Surrogate-model predictions

When the CrO<sub>2</sub> (100)/InTe (111) interface is calculated with surrogate r2SCAN+rVV10, the work of separation is 1.1 J/m².

When the Rh<sub>2</sub>S<sub>3</sub> (010)/AlSb (110) interface is calculated with surrogate r2SCAN+rVV10, the work of separation is 1.7 J/m².

When the LaN (100)/Sr<sub>3</sub>Ti<sub>2</sub>O<sub>7</sub> (001) interface is calculated with surrogate r2SCAN+rVV10, the work of separation is 1.8 J/m².

We ran surrogate r2SCAN+rVV10 on Li<sub>2</sub>SiO<sub>3</sub> (100) (lithium metasilicate structure) with a Zr (0001) overlayer (remark: this method failed a lab check: a work of adhesion's change between two substrates) and found that its work of separation is 1.1 J/m².

When C2/c Ta6S(100) on P63/mmc NiAs(10-10) is calculated with surrogate r2SCAN+rVV10, the work of separation is 2.9 J/m².

When P63/mmc Ta2AlC(0001) on Fm-3m TiC(100) is calculated with surrogate r2SCAN+rVV10, the work of separation is 4.4 J/m².

We ran surrogate r2SCAN+rVV10 on Pmc21 ScAlN2(010) [wurtzite (10-10)] on R-3c AlF3(01-12) and found that its work of separation is 1.1 J/m².

We ran surrogate r2SCAN+rVV10 on the LiF (100)/SrSe (100) interface and found that its work of separation is 0.3 J/m².